Machine-learning estimates, not calculations

AgYTe2 (101)/GeS (100) stack by ML-estimated r²SCAN+rVV10 → W_sep 0.34 J/m2
YSi (001)/cubic La (100) stack by ML-estimated r²SCAN+rVV10 → W_sep 1.94 J/m2
P63/mmc Zr3Al3C5(0001) on P6/mmm BaAg5(0001) by ML-estimated r²SCAN+rVV10 → W_sep 2.11 J/m2
F-43m CdTe(110) on R-3m NaLuS2(10-14) by ML-estimated r²SCAN+rVV10 → W_sep 0.34 J/m2
AlB2 (0001)/B6As (01-12) stack by ML-estimated r²SCAN+rVV10 (remark: this method failed a lab check: work of separation) → W_sep 2.95 J/m2
WO3 (001)/Si3Ge (112) [diamond structure (110)] stack by ML-estimated r²SCAN+rVV10 → W_sep 1.5 J/m2
NdGa2 (0001)/BaSiN2 (010) stack by ML-estimated r²SCAN+rVV10 (remark: this method failed a lab check: work of separation) → W_sep 0.88 J/m2
InTaO4 (010)/NiSi3P4 (102) stack by ML-estimated r²SCAN+rVV10 → W_sep 1.36 J/m2
TiSe2 (0001)/AlN (0001)A stack by ML-estimated r²SCAN+rVV10 (remark: this method failed a lab check: work of separation) → W_sep 1.05 J/m2
I4/mmm Sr2TiO4(001) on I-42m Cu2CdSiTe4(001) by ML-estimated r²SCAN+rVV10 → W_sep 0.61 J/m2
Pd2Ge (10-10)/CaMg2N2 (10-11) stack by ML-estimated r²SCAN+rVV10 (remark: this method failed a lab check: work of separation) → W_sep 1.69 J/m2
NaHoS2 (10-14)/ZnSe (110) stack by ML-estimated r²SCAN+rVV10 → W_sep 0.54 J/m2
YPt2 (110)/RbAgO (110) stack by ML-estimated r²SCAN+rVV10 (remark: this method failed a lab check: work of separation) → W_sep 0.99 J/m2
NbPd3 (112)/FePt (101) stack by ML-estimated r²SCAN+rVV10 → W_sep 4.23 J/m2
ScPd3 (110)/Tb2O2Te (103) stack by ML-estimated r²SCAN+rVV10 (remark: this method failed a lab check: work of separation) → W_sep 1.77 J/m2
P-6m2 LiPd(10-10) on P21/c Pb2O3(10-1) by ML-estimated r²SCAN+rVV10 (remark: this method failed a lab check: work of separation) → W_sep 2.21 J/m2